Source of all values: a machine-learned model estimating the named method's output, not calculations or measurements. Some random noise has been added.

Our surrogate r²SCAN estimate of the segregation energy per atom (most stable interface position minus a position inside the semiconductor) for an interstitial sodium atom where nickel disilicide (fluorite type) meets germanium(111) (remark: an idealized interface) is -0.8 eV.
The dopant segregation energy (best interface site relative to the semiconductor interior, negative if the interface is preferred) that surrogate r²SCAN assigns to beryllium substituting for Si at the a-La0.9Ga0.1O1.5/SiGe(100) interface (remark: an idealized interface; a learned potential made the glass) is -0.2 eV.
Our surrogate r²SCAN estimate of the segregation energy per atom (most stable interface position minus a position inside the semiconductor) for phosphorus occupying one Si site sitting between the a-Ta0.7Ga0.3O2.2 film and the silicon(100) surface (remark: an idealized interface; a learned potential made the glass) is -0.6 eV.
The surrogate r²SCAN functional places the dopant segregation energy for the gallium-on-Si substitution at the silicon(111) face beneath a layer of NbAu2 (remark: an idealized interface) at about -1.2 eV.
The surrogate r²SCAN value of the best-site segregation energy for aluminum occupying one Si site at the plane of contact between yttrium monotelluride (relaxed from COD 9008769) and silicon(111) (remark: an idealized interface) is -0.9 eV.
Our surrogate r²SCAN estimate of the segregation energy (final minus initial energy as the dopant leaves the semiconductor interior for the best interface site) for an extra copper atom between lattice sites at the plane of contact between a-In0.9P0.1O1.6 and silicon(100) (remark: an idealized interface; a learned potential made the glass) is about -0.8 eV.
Using surrogate r²SCAN, we find that the interface segregation energy for the zirconium interstitial at the interface of silicon(100) with an overlayer of Ni3Sb (remark: an idealized interface) is about -2.4 eV.
For the interfacial dopant segregation energy for an extra tungsten atom between lattice sites located at the germanium(110)/lanthanum monogermanide boundary (remark: an idealized interface), the surrogate r²SCAN value is -3.4 eV.
The surrogate r²SCAN value of the segregation energy per dopant atom for an extra hafnium atom between lattice sites at the iridium/silicon(110) interface (remark: an idealized interface) is about -3.70 eV.
Method: surrogate r²SCAN; property: segregation energy (minimum dopant energy over interface sites minus its energy within the semiconductor); structure: the a-Zr0.9Y0.1O1.95/silicon(100) interface with a single ruthenium interstitial (remark: an idealized interface; a learned potential made the glass); value: 0.3 eV.
The entry for an interface between a-HfSiO4 and silicon(100) containing substitutional boron (remark: an idealized interface; a learned potential made the glass) records the surrogate r²SCAN dopant segregation energy (positive if the dopant prefers the semiconductor interior to every interface site) as about -0.5 eV.
The best-site segregation energy (interface minus semiconductor interior) that surrogate r²SCAN assigns to the scandium interstitial at the silicon(111) face beneath a layer of zinc (hcp) (remark: an idealized interface) is -2.7 eV.
Next is the niobium digermanide (CrSi2 type)/germanium(110) heterointerface hosting the Ru_i defect (remark: an idealized interface), where surrogate r²SCAN puts the minimum segregation energy (interface minus semiconductor interior, at the most favourable site) at -3.4 eV.
Surrogate r²SCAN puts the best-site segregation energy (interface minus semiconductor interior) for interstitial vanadium at the interface that SiGe(110) forms with ytterbium (fcc) (remark: an idealized interface) at -1.40 eV.
The surrogate r²SCAN segregation energy (best interface site versus semiconductor bulk, negative values favour pile-up) for arsenic at a site normally held by Ge at an interface site in the TiCu2Al/germanium(111) stack (remark: an idealized interface) is -1.0 eV.
If you need the dopant segregation energy (positive if the dopant prefers the semiconductor interior to every interface site) for scandium antimonide on silicon(100) with the manganese interstitial at the interface (remark: an idealized interface), surrogate r²SCAN gives -1.8 eV.
In the case of BaSi6 (relaxed from COD 8103027) on silicon(100) with one manganese atom in an interstitial position at the interface (remark: an idealized interface), the segregation energy (minimum dopant energy over interface sites minus its energy within the semiconductor) from surrogate r²SCAN is -0.6 eV.
The table lists the surrogate r²SCAN interfacial segregation energy (energy at the preferred interface site, taking the semiconductor interior as zero) for interstitial hydrogen at the interface that silicon(111) forms with PtIn2 (remark: an idealized interface) as -1.2 eV.
